These calculated values have been blurred a little, so none is exact.

Result for Sn diffusing interstitially in lanthanum aluminium oxide (R-3c, rhombohedral, net charge 0) (remark: r2SCAN's barrier changed by -0.60 eV from the smaller supercell to the larger, so it may not be converged in the cell's size), approximate r²SCAN level, 3D migration barrier: about 1.9 eV.
For reference, the approximate r²SCAN max. ETS over solute jumps for F migration by the vacancy mechanism in HfO2 (P21/c, monoclinic, on O's site, paired with a vacancy of O, charge +3) (remark: The guest and the vacancy have formal charges of one sign, so they may repel, and be kept together only by the definition) is about 0.74 eV.
Checked the approximate r²SCAN Gibbs energy of GB segregation for I in Ti at 500 K and got -0.73 eV.
The approximate HSE06 number for the (0/+) level's depth below the conduction band minimum of Hf-site Al in o-hafnium(IV) oxide (Pca2₁) (remark: the host may rearrange around Al_Hf(+1)) is about 5.01 eV.
Method: approximate HSE06+SOC; property: conduction band offset ΔEc (positive if lower in Mg₀.₁₂₅Cd₀.₁₈₇₅Zn₀.₆₈₇₅O); structure: the interface of Mg₀.₁₂₅Cd₀.₁₈₇₅Zn₀.₆₈₇₅O with ZnO, (0001) orientation, at the in-plane lattice constant of ZnO; value: about 0.38 eV.
The approximate r²SCAN prediction for the conduction band offset ΔEc (positive if lower in Si) of the interface of Si0.5Ge0.5 on Si(001) (remark: the alloy is an ordered stand-in) is about 0.20 eV.
Modelling titanium in gold at 750 K with approximate r²SCAN, one finds that the Gibbs energy of GB segregation is about -0.25 eV.
The value we adopt for the approximate HSE06 (2−/−) level relative to the valence band maximum of antisite As on the Ga sublattice next to Ga-site Cu in zinc-blende gallium monoarsenide (remark: at or just beyond a band edge in HSE06) is 1.5 eV.
Approximate r2SCAN with HSE06 band edges | the AuSn/Al₂O₃ interface (remark: a learned potential made the glass; doubtful) | p-type barrier height | 4.2 eV
With approximate r2SCAN (VASP, relaxed), the segregation energy with respect to a bulk site for the As-for-Si substitution at plane 3, site 1 (4-fold coordinated by Si) in a-Co₀.₅₀Si₀.₅₀-on-Si contact sample 2 is about -0.93 eV.
For tetragonal Pt₂Si(101) on monoclinic Pt₆Si₅(001), we find the approximate r2SCAN+rVV10 separation work to be 2.9 J/m^2.
[approximate r2SCAN+rVV10 with HSE06 band edges] The p-type barrier height for 1L Bi₂Se₃ contacted by 1T-TaS₂ (remark: this method failed a lab check: a barrier's change between two contacts, against spectra) is about 1.89 eV.
We consider Zn on an InGaP₂(110) substrate (remark: this method failed a lab check: a barrier's change between two contacts on one III–V crystal; this method failed a lab check: a barrier's change between two nitrides or other such compounds on Si or Ge), for which the approximate r2SCAN with HSE06 band edges n-type barrier height is 0.8 eV.
What does approximate r²SCAN give for the Gibbs energy of GB segregation of calcium in rhodium at 800 K? -1.29 eV.
